# A fitted model's guesses for real and hypothetical materials (not simulated directly)

Ga6Ge8Si82Se4 glass by an ML model of a learned potential => density 3.95 g/cm3
Sc-Ir-Y compound Sc2Ir3Y (P-3m1, #164), (10-10) surface plane by ML-r2SCAN => WF 3.32 eV
Sr-In-Ni-Pt compound SrInNi4Pt2 (P4/mmm, #123) by ML-r2SCAN => plasma frequency 3.62 eV
lithium iridium fluoride (LiIrF6) (R-3, #148), (01-15) surface plane by ML-r2SCAN => E_surf 0.21 J/m²
Ni4GaSi7 (Cm), (310) surface by ML-r2SCAN => E_surf 1.40 J/m²
Ga12Se88 glass by an ML model of a learned potential => density 4.22 g/cm3
amorphous Zn0.8Si0.2O0.87N0.22 on 4H-SiC by ML-r2SCAN with hybrid band edges (remark: a learned potential made the glass; this method failed a lab check) => conduction band discontinuity (Zn0.8Si0.2O0.87N0.22 relative to 4H-SiC) -1.06 eV
In0.25Ga0.75Sb/In0.75Ga0.25As0.8125Sb0.1875 on InAs(001) by ML-HSE06 with spin–orbit coupling (remark: this method failed a lab check) => valence band step from In0.75Ga0.25As0.8125Sb0.1875 to In0.25Ga0.75Sb 0.51 eV